Estimates for ideal, clean interfaces

* CrB(021) grown on MnIr(112): surrogate r²SCAN+rVV10 work of separation 5.23 J m⁻²